Surrogate-model predictions

Q: What does ML-r²SCAN+rVV10 give for R-3m Al4C3(0001) on P-3c1 Mg4Ta2O9(0001)?
A: The work of interfacial separation is 0.84 J m⁻².

Task: estimate the ML-r²SCAN+rVV10 result for Pm-3m SrHg(111) on P63/mmc CuAlO2(11-20) (remark: this method failed a lab check: work of separation).
Answer: work of interfacial separation 1.34 J m⁻²

Q: What does ML-r²SCAN+rVV10 give for I4/mmm TiH2(112) on I4/mmm Ca4P2O(001) (remark: this method failed a lab check: work of separation)?
A: The work of interfacial separation is 1.64 J m⁻².

Task: estimate the ML-r²SCAN+rVV10 result for the trigonal Ti<sub>2</sub>O (10-10)/cubic CoAl<sub>2</sub>O<sub>4</sub> (111) interface (remark: this method failed a lab check: work of separation).
Answer: work of interfacial separation 3.34 J m⁻²

Q: What does ML-r²SCAN+rVV10 give for C2/m NbAs2(20-1) on F-43m LiZnN(100) (remark: this method failed a lab check: work of separation)?
A: The work of interfacial separation is 1.25 J m⁻².

Q: What does ML-r²SCAN+rVV10 give for the cubic CoAl (111)/rhombohedral GeTe (11-20) interface (remark: this method failed a lab check: work of separation)?
A: The work of interfacial separation is 3.06 J m⁻².

Task: estimate the ML-r²SCAN+rVV10 result for P63/mmc Dy(10-10) on Pm-3m VIr3(110).
Answer: work of interfacial separation 4.91 J m⁻²

Q: What does ML-r²SCAN+rVV10 give for the rhombohedral Bi<sub>2</sub>Te<sub>2</sub>S (0001)/cubic SrF<sub>2</sub> (111) interface?
A: The work of interfacial separation is 0.26 J m⁻².